Crystal & Symmetry & Functional & Shear modulus [GPa] \\
\hline
In$_7$SiTe$_9$ & P$\bar{6}$m2 & ML-r2SCAN+rVV10 & 12 \\
Sn$_{10}$Ca$_5$Te$_9$O$_6$ & Cmc2$_1$ & ML-r2SCAN+rVV10 & 18 \\
Nb$_4$C$_2$SbAs & P$\bar{6}$m2 & ML-r2SCAN & 102 \\
Cu$_2$Nb$_3$HfC$_2$ & P3m1 & ML-r2SCAN & 69 \\
Sc2Cu2Si3 & Cmcm & ML-r2SCAN & 81 \\
Ga$_4$In$_2$O$_9$ & P$\bar{1}$ & ML-r2SCAN+rVV10 & 69 \\
indium antimony telluride (In$_3$SbTe$_2$) & P$\bar{3}$m1 & ML-r2SCAN & 25 \\
C$_{12}$H$_{14}$CuN$_4$O$_4$ & Fdd2 & ML-r2SCAN+rVV10 & 7 \\
CuCe₃GeS₇ & P6₃ & ML-r2SCAN & 34 \\
Cs$_2$Ca(SO$_4$)$_2$·H$_2$O & P2$_1$/m & ML-r2SCAN & 14 \\
Ti$_2$HfRbN$_4$ & P2$_1$/m & ML-r2SCAN & 96 \\
TiV2Sn10Sb & Cmcm & ML-r2SCAN & 36 \\
MoRa$_3$O$_6$ & Fm$\bar{3}$m & ML-r2SCAN & 29 \\
In$_5$RhAu & P4/mmm & ML-r2SCAN & 26 \\
K2Na2CeZrPd4 & I4/m & ML-r2SCAN & 10 \\
ordered Mg$_{0.5}$Cd$_{0.5}$S & R3m & ML-r2SCAN+rVV10 & 18 \\
ZnGe$_{11}$H$_{30}$C$_{15}$NO$_4$ & P$\bar{1}$ & ML-r2SCAN+rVV10 & 12 \\
Ni$_{11}$Fe$_2$Ti$_6$ & Pn$\bar{3}$m & ML-r2SCAN & 56 \\
Ga2Re & I4/mmm & ML-r2SCAN & 88 \\
GaTaY$_2$O & P4/mmm & ML-r2SCAN & 60 \\
KBePO4 & Pna21 & ML-r2SCAN & 40 \\
Ir4Ge3Sb6Se3 & R-3 & ML-r2SCAN+rVV10 & 72 \\
MgZrMoP$_3$O$_{12}$ & R3c & ML-r2SCAN+U & 49 \\
Hf$_5$Sc$_2$N$_8$ & I4/mmm & ML-r2SCAN & 175 \\